Surrogate-model predictions for known or invented materials:

When Pd5Pt2Cu5 intermetallic (space group #12) is calculated with ML-DFT (r2SCAN), the G-modulus is 53 GPa.
We ran ML-r2SCAN0 on ordered Mg2.5Zn0.5CdBeTe5 (space group #7) (remark: without LO-TO splitting) and found that its highest optical phonon frequency at Γ is 418 cm^-1.
When As and Tl on each other's sites in TaTl4Zn4As3O16 (space group #148) (charge: 0) is calculated with ML-DFT (r2SCAN), the energy required to interchange two atoms on nearby lattice sites is 2.39 eV.
We ran ML-r2SCAN and r2SCAN+rVV10 on Na9RhSi6O18 (space group #7) and found that its low-frequency dielectric constant is 5.95.
When O on F's site in BaSnF6 (space group R-3) is calculated with ML-hybrid DFT (HSE06) (remark: further charges may be stable), the acceptor ionization energy (0/−1) is 4.55 eV.
When WB on H-terminated diamond(110) is calculated with ML-DFT (r2SCAN), the interfacial energy is 1.88 J m⁻².
We ran an ML model of a dielectric-dependent hybrid + spin-orbit coupling on SrZrxSn1−xO3 (x = 0.5)/BaHfxGe1−xO3 (x = 0.25) on GdScO3(001) (remark: this method failed a lab check) and found that its valence-band edge of SrZr0.5Sn0.5O3 above that of BaHf0.25Ge0.75O3 is -0.57 eV.
When melt-quenched amorphous silicon aluminum germanium oxide (Al/(Si+Al+Ge) = 0.34, Ge/(Si+Al+Ge) = 0.3) is calculated with ML-r2SCAN+rVV10 (remark: a learned potential made the glass), the formation energy relative to the pure elements is -2.62 eV per atom.
When melt-quenched amorphous SiAlON (41 at.% Si, 1.7 at.% Al, 2.9 at.% O and 54.4 at.% N) is calculated with ML-r2SCAN+rVV10 (remark: a learned potential made the glass), the volumetric mass density is 3.04 g cm⁻³.
We ran ML-r2SCAN+rVV10 on an Au(001)/Si-terminated W5Si3(110) stack (remark: this method failed a lab check) and found that its separation work is 2.50 J m⁻².
When Pt3Sn on top of ZnO(0001) is calculated with ML-DFT (r2SCAN), the interfacial energy is 1.01 J m⁻².
We ran ML-DFT (r2SCAN) on Al3Si on amorphous SiO2 (remark: a learned potential made the glass) and found that its unrelaxed work of adhesion is 0.98 J m⁻².
When In0.5625Al0.4375As0.375P0.625/InxAl1−xP (x = 0.3125) on GaAs(001) is calculated with ML-HSE06 + spin-orbit coupling (remark: this method failed a lab check), the valence-band edge of In0.5625Al0.4375As0.375P0.625 above that of In0.3125Al0.6875P is 0.39 eV.
We ran ML-r2SCAN+rVV10 on Cs2CdGeSe4 (space group #15) and found that its estimated bandgap is 1.80 eV.
We ran ML-DFT (r2SCAN) on BeHgSi2Sb4 (100) (space group #82) and found that its IP is 4.74 eV.
We ran ML-r2SCAN+rVV10 on hexagonal K3P(10-10)/fergusonite PrNbO4(22-1) (remark: this method failed a lab check) and found that its ideal work of separation (W_sep) is 0.60 J m⁻².